formula & symmetry & case & functional & energy required to interchange two atoms on nearby lattice sites [eV] \\
\hline
GdBi$_{3}$O$_{6}$ & #15 & Bi–Gd antisite pair, charge: 0 & ML-r2SCAN+U & 0.67 \\
ZnIn$_{2}$SnO$_{6}$ & #33 & Sn–Zn antisite pair, charge: 0 & ML-r²SCAN & 0.40 \\
CaMo$_{3}$Se$_{4}$ & #2 & Ca–Mo antisite pair, charge: 0 & ML-r2SCAN+rVV10 & 4.00 \\
Ca$_{3}$Tl$_{2}$InO$_{9}$ & #160 & Tl–Ca antisite pair, charge: 0 & ML-r²SCAN & 0.24 \\
Sc$_{5}$TeS$_{5}$ & #12 & S–Te antisite pair, charge: 0 & ML-r²SCAN & -0.29 \\
Mg$_{3}$Zn$_{4}$Si$_{2}$P$_{2}$Se$_{8}$ & #14 & Mg–Zn antisite pair, charge: 0 & ML-r²SCAN & -0.03 \\
Ni21Ge2C6 & Fm-3m & Ge and Ni on each other's sites, charge: 0 & ML-r²SCAN & 1.43 \\
IrPdAl3 & I4mm & Al and Pd on each other's sites, charge: 0 & ML-r²SCAN & 1.54 \\